Machine-learning estimates, not calculations

1. crystalline InGaZnO4, with Ga and Zn ordered in rows, La occupying one Zn site and one Li atom in place of a host Zn atom on neighbouring sites: surrogate HSE06 binding energy, neutral complex from neutral partners 2.94 eV
2. SiC (space group P63mc), vacancy-mediated Zr_Si (V_Si partner) in the -1 charge state, 4H: surrogate HSE06 energy barrier for diffusion (excluding formation) 4.07 eV
3. hexagonal La2O3, Ti_La substitutional defect and Ge at a site normally held by La side by side: ML-HSE06 neutral binding energy 1.53 eV
4. cubic BN, P substituting for B and an interstitial F atom on neighbouring sites: ML-estimated HSE06 pair binding energy at total charge -1 1.2 eV
5. wurtzite AlN, C on Al's site next to Mo on Al's site: surrogate HSE06 (remark: shallow levels aren't counted) position of the -3/-4 level above the VBM 5.38 eV
6. monoclinic HfO2, Mo in place of one Hf atom next to a K_i interstitial: ML-estimated HSE06 binding energy evaluated at the host's own trapped hole's level -0.23 eV
7. bulk 2H-WSe2, single Fe interstitial and a single Cr interstitial side by side: ML-HSE06 binding energy (positive if they attract) (Fermi level at the conduction band's bottom) 0.68 eV
8. wurtzite ZnO, complex of substitutional Ca on the Zn site and interstitial F at nearest-neighbour separation: surrogate HSE06 binding energy (positive if they attract) (Fermi level at mid-gap) 0.57 eV
9. rhombohedral LaAlO3, complex of Cu at a site normally held by La and As occupying one O site at nearest-neighbour separation: estimated HSE06 (remark: shallow levels aren't counted) +1/-1 charge-state transition energy above the VBM 2.25 eV
10. Ge-I, Cu at an interstitial site as a nearest neighbour of a single Li interstitial: ML-estimated HSE06 stabilization energy of the pair in Cu_i(+1) + Li_i(+1) → Cu_i–Li_i(+2) -0.13 eV
11. diamond cubic Si (space group Fd-3m), Ti substituting for Si beside Sb at a Si site: ML-predicted HSE06 pair binding energy (Sb_Si(+1) + Ti_Si(0) → Sb_Si–Ti_Si(+1)) 0.18 eV
12. β-Ga2O3, Ca on Ga's site next to a vacancy of Ga: estimated HSE06 complex binding energy for total charge -1 0.73 eV
13. wurtzite GaN (space group P63mc), Si at a site normally held by N paired with a single Ga vacancy at nearest-neighbour distance: ML-estimated HSE06 association energy for Si_N(+2) + v_Ga(+1) → Si_N–v_Ga(+3) 7.11 eV
14. rutile GeO2, nearest-neighbor pair of an yttrium atom occupying a germanium site and a Mo_Ge substitution: ML-estimated HSE06 binding energy (positive if they attract) (Mo_Ge(0) + Y_Ge(-1) → Mo_Ge–Y_Ge(-1)) 0.22 eV
15. monoclinic ZrO2, Si_Zr substitutional defect as a nearest neighbour of Ba at a site normally held by Zr: estimated HSE06 pair binding energy at total charge -2 1.19 eV
16. zinc-blende GaP (space group F-43m), Fe interstitial with Cl substituting for P as its nearest neighbour: ML-predicted HSE06 (remark: shallow levels aren't counted) transition level for +3/+2 relative to the VBM 0.12 eV
17. HfZrO4 (space group Pc), single Cd atom replacing Hf immediately neighbouring a single Ti atom replacing Hf, an ordered alloy: ML-estimated HSE06 charge-neutral pair binding energy 0.39 eV
18. hafnon, HfSiO4, complex of a Zn atom occupying a Si site and a C atom at an interstitial site: ML-predicted HSE06 (remark: shallow levels aren't counted) position of the +2/0 level above the VBM 3.26 eV
19. rock-salt MgO, complex of P replacing an O atom and Ti in place of one Mg atom: estimated HSE06 (remark: shallow levels aren't counted) ε(+3/+2) − E_V 1.1 eV
20. α-quartz SiO2 (space group P3221), single Be interstitial next to Ga substituting for Si: ML-predicted HSE06 (remark: shallow levels aren't counted) location of ε(+1/-1) above the valence band edge 6.12 eV
21. α-Al2O3, nearest-neighbor pair of S in place of one O atom and a Cl_O substitution: ML-predicted HSE06 energy gain upon Cl_O(+1) + S_O(+1) → Cl_O–S_O(+2) 0.12 eV
22. bixbyite In2O3, vacancy of In next to interstitial C: ML-HSE06 binding energy with the Fermi level at the host's own trapped hole's level 1.52 eV
23. zinc-blende ZnSe (space group F-43m), Li_i-Mn_i complex: estimated HSE06 binding energy for Li_i(+1) + Mn_i(+1) → Li_i–Mn_i(+2) -0.13 eV
24. anatase TiO2 (space group I41/amd), Al on Ti's site next to Y on Ti's site: surrogate HSE06 stabilization energy of the pair in Al_Ti(-1) + Y_Ti(-1) → Al_Ti–Y_Ti(-2) -0.01 eV
25. TiSi2, K substituting Si and migrating via a Si vacancy, C54: surrogate r2SCAN activation energy for migration 1.89 eV
26. fcc Au, vacancy-assisted Cu on Au sites (with V_Au): estimated r2SCAN hopping barrier for long-range diffusion 0.45 eV
27. molybdenite (MoS2) (space group P63/mmc), copper at a molybdenum site next to a missing sulfur atom: surrogate HSE06 binding energy (positive if they attract) (Cu_Mo(-1) + v_S(0) → Cu_Mo–v_S(-1)) 1.4 eV
28. CaF2 (space group Fm-3m), vacancy left by a missing F atom next to the Zr-on-Ca substitution: ML-HSE06 (remark: shallow levels aren't counted) ε(+2/+1) − E_V 6.5 eV
29. zinc-blende BAs, tantalum substituting for boron next to a boron vacancy: ML-HSE06 binding energy (positive if they attract) (Ta_B(+1) + v_B(-2) → Ta_B–v_B(-1)) 2.38 eV